formula & space group & case & theory & remark & result \\
\hline
La₇Y₇V₄Cu₇Pd₈ & Ima2, orthorhombic & neutral vacant Cu site, Cu-rich & ML-r2SCAN meta-GGA & - & E_form 0.7 eV \\
Sc2Co3In14 & P63/mmc & - & ML-r2SCAN meta-GGA & - & estimated band-gap energy 0.0 eV \\
non-crystalline Si₀.₄₂Se₀.₃₅As₀.₂₃ & - & - & ML-r2SCAN meta-GGA & a learned potential made the glass & static dielectric constant 9 \\
Rb3Ca6Mg6Ni13P12 & R-3m & - & ML-DFT (PBEsol) & - & formation energy from the elements -0.8 eV per atom \\
LiRh₆In₅ & Immm, orthorhombic & - & ML-r2SCAN meta-GGA & - & G-modulus 76 GPa \\
cubic zinc diselenide (110) on a cubic zirconium oxysulfide (110) substrate, lattice match 2 & - & - & ML-r2SCAN+rVV10 with HSE06 band edges & - & barrier height for holes going from the film to the substrate 1.5 eV \\
Be3Zn on amorphous HfO2 with 2 O/nm² between them & - & - & ML-r2SCAN meta-GGA & a learned potential made the glass; this method failed a lab check & Φm,eff 3.6 eV \\
KSr₂Y₂ZrN₂ & Cmme, orthorhombic & - & ML-r2SCAN meta-GGA & - & G-modulus 13 GPa \\
CaCu2Ge2 & I4/mmm & (101) surface & ML-r2SCAN meta-GGA & - & vacuum work function 3.0 eV \\
TlHfS2Cl & P21/m & - & ML-r2SCAN+rVV10 & - & hole eff. mass 0.7 m0 \\
CsPo₂P₃ & P4/mmm, tetragonal & - & ML-r2SCAN meta-GGA & - & compression modulus 31 GPa \\
orthorhombic Ba₅Sb₄(001) on a cubic boron phosphide (110) substrate, lattice match 2 & - & - & ML-r2SCAN+rVV10 with HSE06 band edges & - & barrier height for holes going from the film to the substrate 1.0 eV \\
Ti₁₅SiO₃₂ & I-4m2, tetragonal & vacancy-mediated O self-diffusion, ion charge: -2, path: the easiest & ML-HSE06 on a learned potential's paths & - & migration energy ΔEm 0.9 eV \\
C6H8V2O3 & P-1 & - & ML-r2SCAN+rVV10 & - & effective mass of electrons 15 m0 \\
Sr2AgAu3In4 & P-4m2 & - & ML-r2SCAN meta-GGA & - & estimated band-gap energy 0.0 eV \\
Sr2IrO5 & Pna21 & (100) surface, from the bulk band edges & ML-r2SCAN meta-GGA & - & ionisation energy 4.4 eV \\
non-crystalline silicon aluminum boron oxynitride (Si₀.₆₅Al₀.₂₆B₀.₀₉O₀.₄₀₆N₀.₉₄₆) & - & - & ML-r2SCAN with HSE06's shift & a learned potential made the glass; this method failed a lab check & estimated Eg (Tauc) 4.8 eV \\
Ba₂LaYSe₄ & P2/m, monoclinic & - & ML-r2SCAN+rVV10 & - & plasma frequency ωp 3.8 eV \\
Mo₃AlB₈ & P-6m2, hexagonal & - & ML-r2SCAN meta-GGA & - & estimated band-gap energy 0.0 eV \\
Li₄Be₃Ge₂N₆ & C2/m, monoclinic & - & ML-HSE06 hybrid DFT & - & estimated band-gap energy 4.4 eV \\
KCdSbSe₃ & P2₁/c, monoclinic & - & ML-r2SCAN+rVV10 & - & compression modulus 21 GPa \\
TmPdGa₅ & R-3m, rhombohedral & - & ML-r2SCAN meta-GGA & - & room-temperature resistivity 21 μΩ·cm \\
non-crystalline Ta₀.₆₉Te₀.₁₆Zr₀.₁₅O₂.₃₄ & - & - & ML-r2SCAN+rVV10 & a learned potential made the glass & material density 7.0 g/cm³ \\
film of aluminum(001) on wurtzite-structured zinc oxide (11−20) & - & - & ML-r2SCAN+rVV10 & this method failed a lab check & reversible work per unit area to separate the interface into two free surfaces 1.7 J/m^2 \\